These calculated values have been blurred a little, so none is exact.

Based on approximate HSE, the (0/2−) defect level below the bottom of the conduction band for interstitial oxygen (O<sub>i</sub>) in ordered Hf<sub>0.5</sub>Zr<sub>0.5</sub>O<sub>2</sub> (Pc, #7, chemically ordered alloy) is estimated at 3.9 eV.
Approximate HSE06 + spin-orbit coupling predicts the segregation energy relative to the bulk for Sb_Si at the a-Ti<sub>0.50</sub>Si<sub>0.50</sub>/Si contact (sample 8, plane 1, site 4, neighbours: 2 Ti, 2 Si) to be about -1.60 eV.
According to approximate HSE06 + spin-orbit coupling, the shift in the Schottky barrier for electrons for Sb_i in the a-Ti<sub>0.50</sub>Si<sub>0.50</sub> layer of a contact to Si (site 3, coordination 2 Ti + 8 Si, sample 6) equals about 0.0 eV.
If you need the E<sub>mig</sub> for 3D diffusion for vacancy-assisted diffusion of substitutional palladium on cobalt sites in Co (P6<sub>3</sub>/mmc, #194, hcp), approximate r²SCAN gives about 1.13 eV.
In the approximate r²SCAN description of a defect pair of hafnium at the gallium position and carbon at the oxygen position (Hf<sub>Ga</sub>–C<sub>O</sub>) in monoclinic Ga<sub>2</sub>O<sub>3</sub>, the binding energy (C<sub>O</sub> (q = 0) + Hf<sub>Ga</sub> (q = +1) ⇌ (C<sub>O</sub>-Hf<sub>Ga</sub>) (q = +1), isolated defects minus complex) is about -0.31 eV.
Checked the approximate HSE06 (VASP, unrelaxed, cutoff ev: 420, datasets: semicore, k points: 2) segregation energy relative to the bulk for the Ge-site P impurity in the a-Ti<sub>0.50</sub>(Si,Ge)0.50 contact layer on Si<sub>0.5</sub>Ge<sub>0.5</sub> (sample 6, site 6, coordination shell: 5 Ti, 2 Si) and got about -1.2 eV.
Note that the approximate r2SCAN (VASP, unrelaxed) segregation energy relative to the bulk for the Sb-on-Si substitution with 7 Ti and 3 Si neighbours in the film of the a-Ti<sub>0.50</sub>Si<sub>0.50</sub>-on-Si contact (site 4, sample 3) is 0.5 eV.
Applied to a defect pair of magnesium at the boron position and beryllium at the boron position (Mg<sub>B</sub>–Be<sub>B</sub>) in BN (F-43m, #216), approximate PBE0 gives the (0/−) defect level above the top of the valence band as about 1.37 eV.
As for a defect pair of titanium at the aluminum position and carbon at the oxygen position (Ti<sub>Al</sub>–C<sub>O</sub>) in alpha-Al<sub>2</sub>O<sub>3</sub>, the binding energy (E<sub>F</sub> at midgap, isolated defects minus complex) with approximate HSE comes out at 1.83 eV.
At the approximate r²SCAN level, the lowest energy found relative to the nearest-neighbour configuration for defects 4.82 Å apart in charge state -3 for F on O's site next to a vacancy of Zr in HfZrO4 (Pc, an ordered alloy) (remark: F_O–v_Zr can rearrange into a lower defect) is 0.78 eV.
The binding energy (Ga<sub>Al</sub> (q = 0) + O<sub>i</sub> (q = +1) ⇌ (Ga<sub>Al</sub>-O<sub>i</sub>) (q = +1), isolated defects minus complex) for a defect pair of interstitial oxygen and gallium at the aluminum position (O<sub>i</sub>–Ga<sub>Al</sub>) in α-Al<sub>2</sub>O<sub>3</sub>, according to approximate PBE0, is 0.12 eV.
Method: approximate r2SCAN+rVV10 with HSE06 band edges; property: hole barrier from Sr<sub>3</sub>P<sub>2</sub>O<sub>8</sub> into Si; structure: the Sr<sub>3</sub>P<sub>2</sub>O<sub>8</sub>(0001) [R-3m]/Si(100) [Fd-3m] heterointerface; value: -2.9 eV.
Density functional theory with approximate r2SCAN+rVV10 with HSE06 band edges puts the electron barrier from HfSe<sub>2</sub> into PtTeS for a PtTeS/HfSe<sub>2</sub> heterobilayer at about 0.04 eV.
When a defect pair of hydrogen at an interstitial site and hydrogen at an interstitial site (H<sub>i</sub>–H<sub>i</sub>) in rutile SnO<sub>2</sub> is treated with approximate HSE, the binding energy (neutral pair from neutral constituents, isolated defects minus complex) is about 0.17 eV.
For the Mg<sub>2</sub>Sn(111) [Fm-3m]/YSF(0001) [P6<sub>3</sub>/mmc] heterointerface, the approximate r2SCAN+rVV10 with HSE06 band edges hole barrier from Mg<sub>2</sub>Sn into YSF is 3.69 eV.
For interfacial O_i in Si<sub>0.5</sub>Ge<sub>0.5</sub>/Ge(001) (1.55×10¹⁴ atoms/cm²) (remark: the alloy is an ordered stand-in), the approximate r²SCAN change in the band offsets of Si<sub>0.5</sub>Ge<sub>0.5</sub> relative to Ge is about 0.07 eV.
